compound & method & specific interface energy γ$_{i}$ [J/m2] \\
\hline
Au2Bi on AlGaN2(0001) & ML-r²SCAN & 1.07 \\
TiB on AlN(0001) & ML-r²SCAN & 2.18 \\
indium phosphide (001) with an YGa$_{2}$ overlayer & ML-r²SCAN & -0.15 \\
aluminum phosphide (110) with a hafnium digermanide overlayer & ML-r²SCAN & 0.73 \\
aluminum antimonide (110) with a Pt$_{3}$Zn overlayer & ML-r²SCAN & -1.01 \\
HfRu on Ge(001) & ML-r²SCAN & 1.13 \\
ScSe on BP(001) & ML-r²SCAN & 0.54 \\
aluminum nitride (10-10) with a Fe$_{3}$Pt overlayer & ML-r²SCAN & 3.22 \\
O-terminated diamond(111) with a TiRu overlayer & ML-r²SCAN & -5.55 \\
aluminum antimonide (001) with a pentatitanium trisilicide overlayer & ML-r²SCAN & 1.06 \\
silicon(001) with a niobium trialuminide overlayer & ML-r²SCAN & 1.30 \\
c-BN(110) with a lanthanum disilicide overlayer & ML-r²SCAN & 2.77 \\
silicon(110) with a ScCo overlayer, with C segregation & ML-r²SCAN & -0.02 \\
TiH2 on Ge(111) & ML-r²SCAN & 0.94 \\
diamond(111) with a ScPt$_{3}$ overlayer & ML-r²SCAN & 3.68 \\
Co2Si on Si(001), with segregated Zn & ML-r²SCAN & 0.73 \\